amorphous C93Y7 oxide | ML-r2SCAN+rVV10 (remark: a learned potential made the glass) | density (d) 3.02 g cm⁻³
amorphous As52Ga12Te25Se11 | ML-r2SCAN+rVV10 (remark: a learned potential made the glass) | density (d) 5.07 g cm⁻³
BiNbTiTaOx glass (Bi:Nb:Ti:Ta = 54:28:9:9) | ML-r2SCAN+rVV10 (remark: a learned potential made the glass) | density (d) 7.11 g cm⁻³
TaTiOx glass (Ta:Ti = 82:18) | ML-r2SCAN+rVV10 (remark: a learned potential made the glass) | density (d) 7.01 g cm⁻³